{"formula": "InGa2As3", "sg": "Cc", "case": "As on In's site", "xc": "ML-r2SCAN+rVV10 with HSE06 band edges", "remark": "further charges may be stable", "transition level above valence band (+1/0) [eV]": 0.71}
{"formula": "monoclinic Bi3InSn2Se8", "sg": "C2/m, monoclinic", "case": "calcium replacing indium", "xc": "ML-r2SCAN+rVV10 with HSE06 band edges", "remark": "further charges may be stable", "transition level above valence band (+1/0) [eV]": 0.01}
{"formula": "orthorhombic ordered Si0.5Ge0.5C", "sg": "Pna21, orthorhombic", "case": "antisite carbon on the germanium sublattice", "xc": "ML-r2SCAN with HSE06 band edges", "remark": "further charges may be stable", "transition level above valence band (+1/0) [eV]": 0.34}
{"formula": "Li2O", "sg": "Fm-3m", "case": "interstitial O", "xc": "ML-HSE", "remark": "further charges may be stable", "transition level above valence band (+1/0) [eV]": 0.54}
{"formula": "tetragonal Mg2SnSiAs4", "sg": "I-4, tetragonal", "case": "arsenic vacancy", "xc": "ML-r2SCAN+rVV10 with HSE06 band edges", "remark": "further charges may be stable", "transition level above valence band (+1/0) [eV]": 0.72}
{"formula": "BaRa4Au2O8", "sg": "I4/mmm", "case": "O vacancy", "xc": "ML-DD-RSH-CAM", "remark": "further charges may be stable", "transition level above valence band (+1/0) [eV]": 2.10}
{"formula": "Li2Mn(BrO3)6", "sg": "P3", "case": "interstitial Li", "xc": "ML-r2SCAN with HSE06 band edges", "remark": "further charges may be stable", "transition level above valence band (+1/0) [eV]": 2.57}
{"formula": "trigonal ordered Mg0.5Zn0.5O", "sg": "P3m1, trigonal", "case": "nitrogen replacing oxygen", "xc": "ML-r2SCAN with HSE06 band edges", "remark": "further charges may be stable", "transition level above valence band (+1/0) [eV]": 0.80}